These calculated values have been blurred a little, so none is exact

| crystal | space group | system | theory | remark | result |
|---|---|---|---|---|---|
| m-HfO2 | - | C_O-C_O associate | approximate HSE06 hybrid DFT | a level of C_O–C_O may be missing | (0/−1) CTL below the CBM 1.65 eV |
| wurtzite GaN | - | Mn_Ga defect | approximate HSE06 hybrid DFT | - | (+1/0) CTL below the CBM 1.88 eV |
| 4H-SiC | P63mc | N on C's site next to O on C's site | approximate HSE06 hybrid DFT | - | pair binding energy (E_F at the VBM, isolated defects minus complex) -1 eV |